Estimated by a model fitted to DFT

rock-salt MgO, O on Mg's site next to Zn on Mg's site by estimated HSE06 -> complex binding energy, O_Mg(+2) + Zn_Mg(0) → O_Mg–Zn_Mg(+2) 0.55 eV
θ-Al2O3 (C2/m), extra K atom between lattice sites and the N interstitial side by side by estimated HSE06 -> complex binding energy for total charge 0 1.04 eV
3C-SiC, nearest-neighbor pair of interstitial Co and an O_C substitution by ML-HSE06 (remark: shallow levels aren't counted) -> transition level above valence band (+3/+2) 0.73 eV
anatase TiO2, single Ag atom replacing Ti with the Be_i defect as its nearest neighbour by ML-estimated HSE06 (remark: shallow levels aren't counted) -> thermodynamic charge transition level (+3/+2) from the valence band 0.53 eV
monoclinic HfO2, hafnium vacancy paired with vanadium in an interstitial position by ML-predicted HSE -> complex binding energy for V_Hf^{-} + vanadium_i^{3+} → (V_Hf–vanadium_i)^{2+} (positive means attraction) 3.62 eV
zinc-blende GaAs, interstitial Mn next to interstitial O by surrogate HSE06 (remark: shallow levels aren't counted) -> transition level above valence band (+1/0) 0.99 eV
β-Ga2O3, C_O–V_O complex with charge -2 by estimated HSE06 -> migration barrier 3.66 eV
bixbyite Y2O3, P in place of one Y atom next to Zr on the Y site by ML-HSE06 (remark: shallow levels aren't counted) -> position of the -2/-3 level above the VBM 5.17 eV
ZrO2 (P42/nmc), Cr interstitial carrying total charge +3, tetragonal by estimated HSE06 -> activation energy for migration 2.4 eV
LiTaO3 (R3c), Ga_int in charge state +3, rhombohedral by ML-r2SCAN -> activation energy for migration 1.93 eV
wurtzite GaN, extra Cu atom between lattice sites with In at a site normally held by Ga as its nearest neighbour by estimated HSE06 (remark: shallow levels aren't counted) -> ε(+2/+1) above the valence band maximum 0.59 eV
2H-AlN, interstitial manganese paired with a N_i interstitial by estimated HSE06 -> pair binding energy (Mn_i(0) + N_i(-3) → Mn_i–N_i(-3)) 1.08 eV
β-Si3N4, first-neighbour pair formed by the B_Si substitutional defect and Y occupying one Si site by ML-estimated HSE06 (remark: shallow levels aren't counted) -> transition level above valence band (0/-1) 1.12 eV
zinc-blende ZnSe, Cd in place of one Zn atom beside a B_Zn substitution by ML-estimated HSE06 -> binding energy at E_F = mid-gap 0.2 eV
rutile GeO2, nearest-neighbor pair of a missing oxygen atom and molybdenum substituting for germanium by surrogate HSE06 -> binding energy (positive if they attract) (Mo_Ge(0) + v_O(0) → Mo_Ge–v_O(0)) 1.18 eV
Hf0.5Zr0.5O2 in hafnia's polar orthorhombic form, with Hf and Zr in alternate (001) planes, Fe_Hf substitution paired with a Cr interstitial by ML-estimated HSE06 -> binding energy (positive if they attract) (Fe_Hf(-1) + Cr_i(+2) → Fe_Hf–Cr_i(+1)) 1.23 eV
α-SnO (P4/nmm), S_O substitution next to an extra, interstitial nitrogen atom by surrogate HSE06 (remark: shallow levels aren't counted) -> thermodynamic +1/-1 level above the valence band 0.37 eV
A-type La2O3, Re at a site normally held by La immediately neighbouring Zr at a site normally held by La by ML-predicted HSE06 -> neutral complex dissociation energy 0.8 eV
2H-WSe2 (P63/mmc), nearest-neighbour configuration of the Li-on-W substitution and one F atom in an interstitial position by estimated HSE06 -> binding energy (positive if they attract) (Li_W(0) + F_i(-1) → Li_W–F_i(-1)) 0.82 eV
2H-MoS2 (P63/mmc), complex of a single Na atom replacing Mo and the Se-on-S substitution at nearest-neighbour separation by surrogate HSE06 (remark: shallow levels aren't counted) -> transition level above valence band (-2/-3) 1.07 eV
SnO2 (P42/mnm), migration of interstitial tungsten, rutile, charge +1 by ML-estimated r2SCAN -> migration enthalpy 1.3 eV
diamond cubic Si, first-neighbour pair formed by an interstitial Be atom and Te at a site normally held by Si by ML-predicted HSE06 -> binding energy (positive if they attract) (Te_Si(+2) + Be_i(0) → Te_Si–Be_i(+2)) 0.81 eV
h-BN (P63/mmc), Fe atom occupying a B site paired with Ga substituting for B by ML-HSE06 -> binding energy evaluated at the valence band's top 0.36 eV
ZrSiO4, diffusing Ta interstitials in charge state +3, zircon-type by estimated HSE06 -> rate-limiting migration barrier 0.64 eV